| compound | space group | system | theory | remark | result |
|---|---|---|---|---|---|
| La5Ag2Au5 | C2/m | one gold and one silver atom with their lattice sites swapped, charge: 0 | ML-r2SCAN | - | antisite pair formation energy (nearby sites) 0.02 eV |
| 46Al2O3–54SiO2 glass (mol%) | - | - | ML-r2SCAN | a learned potential made the glass | formation energy -3.03 eV per atom |
| GaS2 | P21 | (1 0 -1) surface plane, from the bulk band edges | ML-r2SCAN+rVV10 | - | IP 5.91 eV |
| Ga0.4375Al0.5625Sb/InAs heterojunction (substrate: Al0.5625Ga0.4375Sb(001)) | - | - | ML-HSE06+SOC | this method failed a lab check | conduction-band edge of InAs above that of Al0.5625Ga0.4375Sb -1.35 eV |
| β-InGaO3/β-Al1.5In0.25Ga0.25O3 heterojunction (substrate: β-Al0.75In0.5Ga0.75O3(001)) | - | - | an ML model of a dielectric-dependent hybrid+SOC | this method failed a lab check | valence-band edge of β-InGaO3 above that of β-Al1.5In0.25Ga0.25O3 0.55 eV |
| BaPdPtTlZn | P4/nmm | (0 0 1) surface plane | ML-r2SCAN | - | surface formation energy 0.71 J/m² |
| H43Si33N13O11 glass (1.790 g/cc) | - | - | ML-r2SCAN+rVV10 | a learned potential made the glass | formation energy -0.70 eV per atom |
| Ra3CaP2Br2 | Cm | - | ML-r2SCAN+rVV10 | - | hole effective mass m_h* 6.5 m₀ |
| film of Re(0001) on RuO2(110) | - | - | ML-r2SCAN+rVV10 | this method failed a lab check | interfacial work of separation 2.99 J/m² |
| VZn3AsSeO7 | P21 | - | ML-r2SCAN+rVV10 | - | hole effective mass m_h* 5.0 m₀ |
| YZr8AsC4O2 | P2/m | - | ML-r2SCAN | - | bare plasma frequency ω_pl 2.94 eV |
| GaP(110)–Ag3In interface | - | - | ML-r2SCAN | - | interfacial energy per unit area (γ_int) 0.81 J/m² |
| Er2MoAl | Fm-3m | (110) surface | ML-r2SCAN | - | work function φ 3.59 eV |
| HfCu3Sn3Pt | C2/m | - | ML-r2SCAN | - | modulus of elasticity in shear 42.9 GPa |
| CaYPd6 | P-6m2 | V(Ca)⁰ center, Ca-rich | ML-r2SCAN | - | formation energy E_f 3.92 eV |
| Ge0.03125Si0.96875/Ge0.65625Si0.34375 heterojunction (substrate: Si(001)) | - | - | ML-HSE06+SOC | this method failed a lab check | valence-band edge of Si0.96875Ge0.03125 above that of Si0.34375Ge0.65625 -0.66 eV |